A fitted model's guesses for possibly hypothetical materials (not calculations)

With ML-r2SCAN, we obtain for Sr₅Ag₃H₁₂Pd₆ [C2/m] a plasma frequency of 3.01 eV.

With ML-r2SCAN, we obtain for a dilute Sc solute in Ir [Fm-3m] a heat of solution from its element of -2.41 eV.

With ML-r2SCAN, we obtain for the Y-Ir-Al compound Y₂Ir₂Al [Immm] a bulk modulus of 130 GPa.

Calculations on Cd(0001) bonded to LaOCl(001) with ML-r²SCAN+rVV10 with HSE06 band edges yield an electron barrier of 1.41 eV.